# A fitted model's guesses for possibly hypothetical materials (not first-principles results)

When amorphous Sb86Y14 oxynitride with 40% N is calculated with ML-r2SCAN (remark: a learned potential made the glass), the estimated band gap including tail states is 2.00 eV.
We ran ML-r2SCAN on melt-quenched amorphous 93SiO2-7Y2O3 (mol%) (remark: a learned potential made the glass) and found that its estimated band gap including tail states is 4.94 eV.
When melt-quenched amorphous Sc0.52Si0.48O1.139N0.4 is calculated with ML-HSE06 (remark: a learned potential made the glass), the estimated band gap including tail states is 4.26 eV.
When melt-quenched amorphous La0.53Si0.47O1.262N0.315 is calculated with ML-HSE06 (remark: a learned potential made the glass), the estimated band gap including tail states is 4.43 eV.
When amorphous As33Si13S54 is calculated with ML-HSE06 (remark: a learned potential made the glass), the estimated band gap excluding tail states is 2.79 eV.
We ran ML-HSE06 on melt-quenched amorphous La0.45Si0.4Al0.15O1.411N0.192 (remark: a learned potential made the glass) and found that its estimated band gap including tail states is 4.72 eV.
When amorphous Ga15Te57Si28 is calculated with ML-HSE06 (remark: a learned potential made the glass), the estimated band gap excluding tail states is 1.73 eV.
We ran ML-r2SCAN on amorphous Si50Ti37Al13 oxide (remark: a learned potential made the glass) and found that its estimated band gap including tail states is 3.14 eV.